Estimated by a model fitted to DFT

| crystal | space group | system | method | remark | result |
|---|---|---|---|---|---|
| c-Si | - | Si at an interstitial site paired with a single Pt atom replacing Si at nearest-neighbour distance | ML-predicted HSE06 | shallow levels aren't counted | location of ε(+2/+1) above the valence band edge 0.23 eV |
| α-Al2O3 | - | nearest-neighbour pair of one Zr atom in place of a host Al atom and As at a site normally held by Al | surrogate HSE06 | - | energy gain upon As_Al(+2) + Zr_Al(+1) → As_Al–Zr_Al(+3) -0.7 eV |
| zincblende Si₀.₅Ge₀.₅ | - | complex formed by vanadium on the Si site and a F interstitial defect, alloy in an ordered configuration | ML-predicted DFT-HSE06 | - | binding energy (positive if they attract) (Fermi level at mid-gap) 0.42 eV |
| SiC | F-43m | Ti interstitial in charge state +1, 3C | ML-predicted HSE06 | - | diffusion barrier 2.55 eV |
| monoclinic ZrO2 | P21/c | nearest-neighbor pair of a Cl atom at an interstitial site and substitutional S on the O sublattice | ML-predicted HSE06 | shallow levels aren't counted | transition level above valence band (+5/+3) 1.21 eV |
| C | Fd-3m | Sn_C-N_i pair | ML-HSE06 | shallow levels aren't counted | transition level above valence band (0/-1) 3.13 eV |
| wurtzite ZnO | - | Na-on-Zn substitution paired with a single F interstitial at nearest-neighbour distance | estimated HSE06 | shallow levels aren't counted | location of ε(-1/-2) above the valence band edge 1.3 eV |
| hafnon, HfSiO4 | - | Ti substituting for Hf and S substituting for O side by side | surrogate HSE06 | shallow levels aren't counted | transition level above valence band (+4/+2) 0.95 eV |
| wurtzite AlN | P63mc | nearest-neighbor pair of zinc at an aluminum site and a sodium atom occupying an aluminum site | estimated HSE06 | shallow levels aren't counted | thermodynamic +1/0 level above the valence band 0.39 eV |
| wurtzite GaN | - | interstitial Be atom next to a vacancy on the N sublattice | estimated HSE06 | shallow levels aren't counted | distance of the +3/+1 level below the conduction band 1.64 eV |
| zinc-blende GaAs | F-43m | Cl on As's site next to Hf on Ga's site | ML-estimated HSE06 | - | binding energy, neutral complex from neutral partners 0.62 eV |
| WC-type TaN | - | N-site Ru with an adjacent N vacancy | estimated r2SCAN | - | long-range migration barrier 4.91 eV |
| α-quartz SiO2 | - | P on O's site next to Te on O's site | estimated HSE06 | - | charge-conserving binding energy for P_O(+1) + Te_O(+2) → P_O–Te_O(+3) 1.31 eV |
| ZrSiO4 | I41/amd | Cl migration by the vacancy mechanism, zircon-type, on O's site, paired with a vacancy of O, charge +1 | surrogate HSE06 | - | long-range migration barrier 4.36 eV |
| bulk 2H-MoS2 | - | Co_i-S_i complex | surrogate HSE06 | shallow levels aren't counted | ε(+1/-1) above the valence band maximum 1.04 eV |
| bulk 2H-WSe2 | - | Ta interstitial with charge +1 | ML-predicted HSE06 | - | migration barrier 1.72 eV |